{"formula": "SiO2 (001) (P4_12_12)/As2O5 (100) junction", "xc": "ML-r²SCAN+rVV10 with HSE06 band edges", "valence offset (film less substrate) [eV]": -0.22}
{"formula": "Fm-3m ScS(100) on I-42m Cu2ZnGeS4(110)", "xc": "ML-r²SCAN+rVV10 with HSE06 band edges", "remark": "this method failed a lab check", "electron barrier [eV]": 0.52}
{"formula": "BiZnO3 (bismuth zinc oxide)", "sg": "R3", "case": "(10-10) surface plane", "xc": "ML-r2SCAN", "adsorption energy of H2O by r2SCAN [eV]": -0.78}
{"formula": "AlInN2 (110) [wurtzite (10-10)]/GaGeTe (0001) junction", "xc": "ML-r²SCAN+rVV10 with HSE06 band edges", "valence offset (film less substrate) [eV]": -1.02}
{"formula": "HfThN2 (hafnium thorium nitride)", "sg": "P4/mmm", "xc": "ML-r²SCAN+rVV10", "estimated band gap [eV]": 0.00}
{"formula": "La-Mg-Al compound La3Mg7Al2", "sg": "R-3m", "xc": "ML-r2SCAN", "shear modulus [GPa]": 28.2}
{"formula": "junction between Si1−xGex (x = 0.25) and Si0.3125Ge0.65625Sn0.03125 on a (001) Si substrate", "xc": "ML-HSE06 + spin-orbit coupling", "remark": "this method failed a lab check", "hole barrier from the first layer into the second [eV]": -0.54}
{"formula": "Cs4BeGa3Ti3O12(PO4)", "sg": "P1", "case": "neutral O vacancy, O-rich chemical potentials", "xc": "ML-r2SCAN", "formation energy [eV]": 3.62}
{"formula": "Pd (100)/SnO2 (100)", "xc": "ML-r²SCAN+rVV10", "remark": "this method failed a lab check", "work of separation [J/m²]": 1.53}
{"formula": "gallium", "sg": "I4/mmm", "case": "dilute Ba dopant", "xc": "ML-r2SCAN", "heat of solution from its element [eV]": 1.02}
{"formula": "Al (111)–Nb2O5 (110) interface", "xc": "ML-r²SCAN+rVV10", "remark": "this method failed a lab check", "work of separation [J/m²]": 1.14}
{"formula": "NaPO2NH", "sg": "R-3", "xc": "ML-r2SCAN", "electronic permittivity": 2.43}